Machine-learning estimates, not calculations

1. Zr5Si3(0001) [P63/mcm]/PtTe(0001) [R-3m]: ML-predicted r2SCAN+rVV10 work of separation 2.1 J m-2
2. R32 Ni3Se2(01-12) on Fddd Sc2S3(001): ML-predicted r2SCAN+rVV10 (remark: this method failed a lab check: work of separation) work of separation 0.4 J m-2
3. ZrRh3(100) [Pm-3m]/Sr4As2O(001) [I4/mmm]: ML-predicted r2SCAN+rVV10 (remark: this method failed a lab check: work of separation) work of separation 1.7 J m-2
4. TbHg(100) [Pm-3m]/Cu2ZnGeTe4(100) [I-4]: ML-predicted r2SCAN+rVV10 (remark: this method failed a lab check: work of separation) work of separation 2.3 J m-2
5. Fm-3m Pt(100) on Fm-3m PaAs(100): ML-predicted r2SCAN+rVV10 work of separation 4.5 J m-2
6. K2S3(110) [Cmc21]/BaPdS2(110) [Cmcm]: ML-predicted r2SCAN+rVV10 work of separation 0.5 J m-2
7. Ni3Si(100) [Pm-3m]/Sr3SiO(100) [Pnma]: ML-predicted r2SCAN+rVV10 (remark: this method failed a lab check: work of separation) work of separation 2.1 J m-2
8. Pt6Si5(001) [P21/m]/PbTe(111) [Fm-3m]: ML-predicted r2SCAN+rVV10 (remark: this method failed a lab check: work of separation) work of separation 0.9 J m-2
9. Co(111) [Fm-3m]/Pd3B(010) [Pnma]: ML-predicted r2SCAN+rVV10 work of separation 2.8 J m-2
10. FeNi3(110) [Pm-3m]/NbGa3(001) [I4/mmm]: ML-predicted r2SCAN+rVV10 work of separation 4.2 J m-2
11. rock salt-structured NaCl(110) with a Ni(111) overlayer: ML-predicted r2SCAN+rVV10 (remark: this method failed a lab check: a work of adhesion's change between two substrates) work of separation 0.7 J m-2
12. Tm(10-11) [P63/mmc]/K3Bi(10-10) [P63/mmc]: ML-predicted r2SCAN+rVV10 (remark: this method failed a lab check: work of separation) work of separation 0.8 J m-2